Predictions of a model fitted to DFT for real and hypothetical materials (not simulated directly):

We ran ML-HSE06 with spin–orbit coupling on the In₀.₅₆₂₅Al₀.₁₈₇₅Ga₀.₂₅As₀.₆₂₅P₀.₃₇₅–AlSb₀.₅₆₂₅As₀.₄₃₇₅ heterointerface on InP(001) (remark: this method failed a lab check) and found that its hole barrier from the first layer into the second is -0.3 eV.

When the In₀.₃₇₅Al₀.₅Ga₀.₁₂₅Sb–In₀.₃₇₅Al₀.₆₂₅As₀.₁₂₅Sb₀.₈₇₅ heterointerface on GaSb(001) is calculated with ML-HSE06 with spin–orbit coupling (remark: this method failed a lab check), the hole barrier from the first layer into the second is 0.1 eV.

When the InP–Ga₀.₀₆₂₅Al₀.₉₃₇₅As heterointerface on InP(001) is calculated with ML-HSE06 with spin–orbit coupling (remark: this method failed a lab check), the hole barrier from the first layer into the second is -0.1 eV.

When the Ga₀.₆₈₇₅Al₀.₃₁₂₅As–CdS heterointerface on InP(001) is calculated with ML-HSE06 with spin–orbit coupling (remark: this method failed a lab check), the hole barrier from the first layer into the second is 1.4 eV.

We ran ML-HSE06 with spin–orbit coupling on In0.4375Ga0.5625P/In0.25Al0.75As on In0.1875Al0.8125P(001) (remark: this method failed a lab check) and found that its hole barrier from the first layer into the second is -0.2 eV.

We ran ML-HSE06 with spin–orbit coupling on the In₀.₁₈₇₅Al₀.₆₈₇₅Ga₀.₁₂₅N–Zn₀.₆₂₅Hg₀.₃₇₅O heterointerface on ZnO(10−10) (remark: this method failed a lab check) and found that its hole barrier from the first layer into the second is -0.4 eV.

When the AlSb₀.₇₅As₀.₂₅–In₀.₅Ga₀.₅P₀.₆₂₅Sb₀.₃₇₅ heterointerface on In₀.₅₆₂₅Ga₀.₄₃₇₅As(001) is calculated with ML-HSE06 with spin–orbit coupling (remark: this method failed a lab check), the hole barrier from the first layer into the second is 0.0 eV.

We ran ML-HSE06 with spin–orbit coupling on the In₀.₀₆₂₅Al₀.₉₃₇₅As₀.₈₇₅Sb₀.₁₂₅–In₀.₅₆₂₅Ga₀.₄₃₇₅As₀.₈₇₅Sb₀.₁₂₅ heterointerface on InP(001) (remark: this method failed a lab check) and found that its hole barrier from the first layer into the second is -0.4 eV.

When the In₀.₀₆₂₅Al₀.₈₇₅Ga₀.₀₆₂₅N–GaN heterointerface on GaN(0001) is calculated with ML-HSE06 with spin–orbit coupling (remark: this method failed a lab check), the hole barrier from the first layer into the second is -0.5 eV.

When the In₀.₆₈₇₅Al₀.₁₈₇₅Ga₀.₁₂₅P–Al₀.₇₅In₀.₂₅As heterointerface on In₀.₃₇₅Al₀.₆₂₅As(001) is calculated with ML-HSE06 with spin–orbit coupling (remark: this method failed a lab check), the hole barrier from the first layer into the second is -0.1 eV.

We ran ML-HSE06 with spin–orbit coupling on Al0.5Ga0.5P/InP on MgS(001) (remark: this method failed a lab check) and found that its hole barrier from the first layer into the second is -0.4 eV.

We ran ML-HSE06 with spin–orbit coupling on the Ga₀.₃₁₂₅Al₀.₆₈₇₅N–Al₀.₈₇₅In₀.₁₂₅N heterointerface on GaN(0001) (remark: this method failed a lab check) and found that its hole barrier from the first layer into the second is 0.0 eV.